## β-Al0.5Ga1.5O3/β-Al1.25In0.25Ga0.5O3 on β-AlGaO3(010)
an ML model of a dielectric-dependent hybrid+SOC results
remark: this method failed a lab check
valence-band edge of β-Al₀.₅Ga₁.₅O₃ above that of β-Al₁.₂₅In₀.₂₅Ga₀.₅O₃: 0.20 eV

## Mo₂C(010)/LaP(100)
ML-r2SCAN+rVV10 with HSE06 band edges results
remark: this method failed a lab check
n-type Schottky barrier: -0.42 eV

## Fdd2 PtF4(100) on P-31m CaSb2O6(10-12)
ML-r2SCAN+rVV10 with HSE06 band edges results
valence-band edge of PtF₄ above that of CaSb₂O₆: 0.07 eV

## (TiO₂)₀.₇₆(ZrO₂)₀.₂₄ glass
ML-r2SCAN with HSE06's shift results
remark: a learned potential made the glass; this method failed a lab check
estimated optical band gap (Tauc): 4.08 eV